crystal  space group  system  method  remark  (+1/0) charge transition level above the VBM [eV]
hexagonal MoWSe$_{2}$S$_{2}$  P-6m2  rhenium incorporated on the molybdenum sublattice  ML-r²SCAN+rVV10 with HSE06 band edges  further charges may be stable  1.0
ZnSnAsN  I212121  Zn vacancy  ML-DD-RSH-CAM  further charges may be stable  0.3
tetragonal HfO$_{2}$ (hafnium dioxide)  P4$_{2}$/mnm  niobium incorporated on the hafnium sublattice  ML-HSE06  further charges may be stable  3.6
tetragonal HgZnSi$_{2}$P$_{4}$  I-4  phosphorus vacancy defect  ML-DD-RSH-CAM  further charges may be stable  0.7
hexagonal GaAs (gallium(III) arsenide)  P6$_{3}$mc  interstitial gallium  ML-DD-RSH-CAM  further charges may be stable  1.5
tetragonal Sn$_{3}$FeGa$_{2}$S$_{10}$  I4/m  sulfur-on-tin antisite defect  ML-DD-RSH-CAM  further charges may be stable  0.8
InAgGe2TeSe8  P21/c  Ni on In's site  ML-DD-RSH-CAM  further charges may be stable  0.0
monoclinic TiGaBa$_{3}$N$_{4}$  C2  barium-on-nitrogen antisite defect  ML-r²SCAN with HSE06 band edges  further charges may be stable  0.9
LuSb3Se6  P21/c  F on Se's site  ML-HSE06  further charges may be stable  1.1
antiperovskite K$_{3}$OI  -  fluorine incorporated on the oxygen sublattice  ML-r²SCAN+rVV10 with HSE06 band edges  further charges may be stable  2.2
orthorhombic Hf$_{2}$N$_{2}$S  Immm  molybdenum incorporated on the hafnium sublattice  ML-r²SCAN with HSE06 band edges  further charges may be stable  1.4
GaSb  F-43m  N on Ga's site  ML-HSE06  further charges may be stable  0.2
tetragonal ordered In$_{0.5}$Al$_{0.5}$N  I-42d  hydrogen at an interstitial site  ML-HSE06  further charges may be stable  2.6
trigonal Fe$_{3}$P$_{2}$Se$_{8}$  P-3m1  nitrogen incorporated on the selenium sublattice  ML-r²SCAN+rVV10 with HSE06 band edges  further charges may be stable  0.3
rhombohedral Bi$_{2}$TeS$_{2}$  R3m  fluorine incorporated on the tellurium sublattice  ML-r²SCAN+rVV10 with HSE06 band edges  further charges may be stable  1.2
triclinic Np$_{2}$BaF$_{12}$  P-1  fluorine vacancy defect  ML-DD-RSH-CAM  further charges may be stable  4.2
orthorhombic Bi$_{7}$Sr$_{8}$Rb$_{7}$CsBr  Pmn2$_{1}$  rubidium vacancy defect  ML-r²SCAN with HSE06 band edges  further charges may be stable  0.1
orthorhombic FeP$_{2}$ (iron diphosphide)  Pnnm  germanium incorporated on the phosphorus sublattice  ML-r²SCAN with HSE06 band edges  further charges may be stable  0.4
Bi6WO12  R-3  Cl on O's site  ML-r²SCAN+rVV10 with HSE06 band edges  further charges may be stable  2.9
orthorhombic AlMgAgTe$_{3}$  C222$_{1}$  tellurium-on-magnesium antisite defect  ML-HSE06  further charges may be stable  0.4
triclinic SnTiCa$_{2}$Si$_{2}$O$_{10}$  P-1  bromine incorporated on the oxygen sublattice  ML-DD-RSH-CAM  further charges may be stable  4.9
CdS  P63mc  S on Cd's site  ML-r²SCAN+rVV10 with HSE06 band edges  further charges may be stable  0.8
monoclinic C$_{7}$H$_{7}$AgO$_{3}$S  P2$_{1}$/c  oxygen vacancy defect  ML-r²SCAN with HSE06 band edges  further charges may be stable  0.2
tetragonal Hf$_{2}$Zn$_{2}$BaO$_{7}$  I4/mmm  hafnium vacancy defect  ML-HSE06  further charges may be stable  0.7
cubic CaS (calcium sulphide)  Fm-3m  chlorine incorporated on the sulfur sublattice  ML-HSE06  further charges may be stable  3.4
tetragonal SnTiO$_{4}$  I4$_{1}$md  molybdenum at an interstitial site  ML-DD-RSH-CAM  further charges may be stable  3.8
Au3Ga3Te4Se2  C2  Ni on Ga's site  ML-DD-RSH-CAM  further charges may be stable  0.0
hexagonal ZnO (zinc(II) oxide)  P6$_{3}$mc  aluminum incorporated on the zinc sublattice  ML-HSE06  further charges may be stable  2.5
Pr2GaN3  C2/c  Mg on Pr's site  ML-DD-RSH-CAM  further charges may be stable; 4f levels left out  0.1
rhombohedral Bi$_{2}$ZnYAsSe$_{4}$  R3m  yttrium vacancy defect  ML-r²SCAN+rVV10 with HSE06 band edges  further charges may be stable  0.1
cubic AlLiGe  F-43m  germanium vacancy defect  ML-HSE06  further charges may be stable  0.2
NH4CsF2  Pnma  Cl on F's site  ML-r²SCAN with HSE06 band edges  further charges may be stable  1.9